Estimates for ideal, clean interfaces

cubic scandium fluoride (100) with a defect chalcopyrite zinc indium selenide (100) overlayer; surrogate r²SCAN+rVV10; work of separation: 0.78 J/m²
cubic potassium magnesium fluoride (100) with a cubic zinc sulfide (110) overlayer; surrogate r²SCAN+rVV10; work of separation: 0.33 J/m²
tetragonal Hf<sub>3</sub>Te<sub>2</sub>(001) with a tetragonal zirconium monosulfide (001) overlayer; surrogate r²SCAN+rVV10; work of separation: 0.74 J/m²
PbFCl-type lanthanum fluorosulfide (001) with a perovskite neodymium scandate (100) overlayer; surrogate r²SCAN+rVV10; work of separation: 0.94 J/m²
hafnium oxide (−111) (baddeleyite type) with a gallium(010) overlayer; surrogate r²SCAN+rVV10 (remark: this method failed a lab check: a work of adhesion's change between two substrates); work of separation: 0.98 J/m²
α-Ti<sub>2</sub>Se(110) with a L12 trinickel silicide (110) overlayer; surrogate r²SCAN+rVV10; work of separation: 4.47 J/m²
tetragonal silver tetrafluoroaurate (100) with a fcc rhodium(110) overlayer; surrogate r²SCAN+rVV10 (remark: this method failed a lab check: work of separation); work of separation: 1.75 J/m²
tetragonal Nb<sub>3</sub>B<sub>2</sub>(110) with a D03 LaMg<sub>3</sub>(110) overlayer; surrogate r²SCAN+rVV10; work of separation: 3.32 J/m²